Predictions of a model fitted to DFT for materials that may not exist (not first-principles results).

ML-r²SCAN run on VRh2Pd (P4/mmm, no. 123) finished: Drude plasma frequency = 5.10 eV
an ML model of a dielectric-dependent hybrid + spin-orbit coupling run on LaScO3/Sr0.5Ca0.5Hf0.75Sn0.25O3 on PbSnO3(001) (remark: this method failed a lab check) finished: CBM of Sr0.5Ca0.5Hf0.75Sn0.25O3 relative to LaScO3 = -0.12 eV
ML-r²SCAN run on largely disordered Sb3La/a-Al2O3 (remark: a learned potential made the glass) finished: unrelaxed W_sep = 1.34 J m⁻²
ML-r²SCAN+rVV10 run on Fm-3m potassium bromide (110) grown on R3m indium monoselenide (0001), lattice match 2 (remark: this method failed a lab check) finished: ideal work of separation = 0.18 J m⁻²